formula  symmetry  system  functional  remark  result
amorphous Fe77B18Hf5  -  -  ML-r²SCAN  a learned potential made the glass  density (d) 8.04 g/cm³
Si$_{0.05}$C$_{0.92}$N$_{0.03}$ glass (ρ = 3.321 g/cm³)  -  -  ML-r2SCAN+rVV10  a learned potential made the glass  formation energy E$_f$ 0.57 eV/atom
ZrO$_2$-TiO$_2$-WO$_3$-Ta$_2$O$_5$ glass (41.1 mol% TiO$_2$, 10.5 mol% WO$_3$ and 5.3 mol% Ta$_2$O$_5$, balance ZrO$_2$)  -  -  ML-r2SCAN with HSE06's shift  a learned potential made the glass; this method failed a lab check  estimated Tauc band gap 4.16 eV
Ti$_2$CoPt$_2$CuAl$_2$  P$\bar{4}$m2  -  ML-r²SCAN  -  Drude plasma frequency 2.81 eV
La$_5$Au$_2$  C2/c  neutral gold vacancy ($\mathrm{V_{Au}}$), Au-rich regime  ML-r²SCAN  -  ΔE$_f$ 2.52 eV
In0.8125Al0.1875As0.4375P0.5625/Al0.4375Ga0.5625As0.75Sb0.25 on InP(001)  -  -  ML-HSE06 + SOC  this method failed a lab check  valence band offset of the first layer with respect to the second layer -0.42 eV
Sb$_2$O$_5$ (010) surface  Pccn  -  ML-r²SCAN  -  valence band maximum below the vacuum level 8.30 eV
junction between BiYO$_3$ and KTaO$_3$, pseudomorphic on Ba$_{0.5}$Sr$_{0.5}$ZrO$_3$(001)  -  -  an ML model of a dielectric-dependent hybrid + SOC  this method failed a lab check  conduction band offset of the second layer with respect to the first layer -0.83 eV
GeS  Pnma  substitutional bismuth impurity at the germanium site ($\mathrm{Bi_{Ge}}$)  ML-r2SCAN+rVV10 with HSE06 band edges  further charges may be stable  (+/0) CTL above the VBM 1.40 eV
Hf$_{0.59}$Sc$_{0.17}$Zr$_{0.16}$Y$_{0.08}$O$_{1.53}$N$_{0.23}$ glass  -  -  ML-r2SCAN+rVV10  a learned potential made the glass  elastic modulus (E) 146 GPa
ScHf4N6  C2/m  -  ML-r²SCAN  -  ΔE$_f$ -1.93 eV/atom
BaMg2Nb4Zn2O15  P3  -  ML-r²SCAN  -  ε$_s$ 28.1
MgO-SiO$_2$-WO$_3$-ZnO glass (10 mol% SiO$_2$, 9 mol% WO$_3$ and 6 mol% ZnO, balance MgO)  -  -  ML-r2SCAN+rVV10  a learned potential made the glass  density (d) 3.84 g/cm³
Ca$_2$Pt$_5$SnB$_2$  P4/mbm  -  ML-r²SCAN  -  ΔE$_f$ -0.73 eV/atom
CdSiAs$_2$ (110) surface  I$\bar{4}$2d  -  an ML model of the study of adsorption in HSE06 (starting from r2SCAN+rVV10's structures)  -  CO adsorption energy (HSE06) -0.38 eV
Sr2MoO4  Immm  -  ML-r2SCAN+U  -  Drude plasma frequency 2.50 eV
amorphous Al55Sr29Si16 oxide  -  -  ML-r²SCAN  a learned potential made the glass  estimated band gap E$_g$ including band-tail states 4.07 eV
interface between TiN(001) and monazite-type LaPO$_4$(010)  -  -  ML-r2SCAN+rVV10 with HSE06 band edges  -  n-SBH 2.21 eV
Cs$_2$LiAmBr$_6$  Fm$\bar{3}$m  -  ML-r2SCAN+rVV10  -  electron band mass 6.1 m0
CuZn(CN)$_4$  Cmcm  -  ML-HSE  -  clamped-ion dielectric permittivity ε(∞) 2.70
TiV$_5$W$_2$ (001) surface  I4/mmm  -  ML-RPBE  -  ΔE$_{ads}$(CO) at the RPBE level -3.20 eV
crystalline Cr$_3$Nb–a-ZrO$_2$ interface  -  -  ML-r²SCAN  a learned potential made the glass; this method failed a lab check  effective work function (EWF) 3.79 eV
AlBi3F24Na4Rb8  C2/m  -  ML-HSE  -  clamped-ion dielectric permittivity ε(∞) 2.17
CaAg5  P6/mmm  neutral Ca vacancy, Ca-rich  ML-r²SCAN  -  ΔE$_f$ 2.45 eV